A fitted model's guesses for real and hypothetical materials (not calculations)

ML-r²SCAN+rVV10 with HSE06 band edges gives Sn(100) deposited on MgF2(101) a Schottky barrier height for electrons of 3.08 eV. ML-PBEsol predicts that Mn2AuSn (I4/mmm) has a ρ(300 K) of 27.1 micro-ohm cm. ML-r2SCAN gives the (0001) surface of Zr2AgB3 (R3m) an electron work function of 3.62 eV. ML-HSE06 predicts that Zn3Ga2Se6 (#1) has a high-frequency relative permittivity of 6.29. ML-r2SCAN predicts that the (001) surface plane of Cd8ZnBe7O16 (#82) has a surface energy of 1.26 J m-2. ML-r2SCAN gives AuSiNS (#15) (at T = 300 K) an isotope-pure lattice thermal conductivity (LTC) of 12.7 W/(m K). ML-r²SCAN+rVV10 gives K2Sb2XeO2F10 (#2) a shear modulus G of 9.5 GPa. ML-r²SCAN+rVV10 with HSE06 band edges gives KCl(100) [Fm-3m] grown on KCuO2(010) [Cmcm], coincidence cell 2 a barrier height for holes going from the film to the substrate of -1.74 eV.